Rough figures, taken from calculations and perturbed at random.

The electron barrier from the lower sheet into the upper for a bilayer with MoSeTe on top of W<sub>0.5</sub>Mo<sub>0.5</sub>S<sub>2</sub>, according to approximate r2SCAN+rVV10 with HSE06 band edges, is 0.75 eV.
Method: approximate DFT-r2SCAN; property: lowest energy found relative to the nearest pair (charge -1, 3.39 Å apart); structure: the N-Hf pair (N<sub>O</sub>–Hf<sub>Ge</sub>) in hexagonal GeO<sub>2</sub>; value: about -0.5 eV.
For S on C's site in C (Fd-3m), we find the approximate DFT-HSE06 transition level below conduction band (+1/0) to be 1.9 eV.
Applied to the Sb-Pt pair (Sb<sub>Si</sub>–Pt<sub>Si</sub>) in Si (remark: at or just beyond a band edge in HSE06), approximate DFT-r2SCAN gives the transition level above valence band (+2/+1) as -0.3 eV.
Q: What is the approximate DFT-HSE06 binding energy (positive if they attract) (between neutral defects) for the F-Ti pair (F<sub>i</sub>–Ti<sub>Si</sub>) in 4H-SiC? A: 1.0 eV.
The table lists the approximate DFT-HSE06 migration barrier (in all three dimensions) for interstitial He (He<sub>i</sub>) diffusion in rhombohedral LiTaO<sub>3</sub> (net charge 0) as about 0.4 eV.
Our approximate DFT-HSE06 estimate of the migration barrier (in all three dimensions) for interstitial Cu (Cu<sub>i</sub>) diffusion in ZnTe (singly positive) is 0.15 eV.
Density functional theory with approximate r2SCAN+rVV10 with HSE06 band edges puts the hole barrier from the lower sheet into the upper for MoTe2 on PtSeTe (remark: this method failed a lab check: barrier for holes) at 0.51 eV.
Approximate DFT-r2SCAN puts the segregation energy at the deepest site for Mg in the W matrix (T = 900 K) at -0.8 eV.
For the vacancy-Cl pair (v<sub>Cd</sub>–Cl<sub>Te</sub>) in CdTe, the lowest energy found relative to the nearest pair (charge -1, 5.44 Å apart) at the approximate DFT-r2SCAN level of theory is 0.5 eV.
In the approximate DFT-r2SCAN description of a vacancy of O next to interstitial H in beta-Ga2O3 (C2/m) (remark: the atom fills the vacancy; at or just beyond a band edge in HSE06), the transition level above valence band (+1/-1) is 3.6 eV.
For crystalline Nb3ScN4 on amorphous ZrO2 with 7 O/nm² between them (remark: a learned potential made the glass; doubtful), approximate r2SCAN with HSE06 band edges gives the hole barrier as about 2.5 eV.
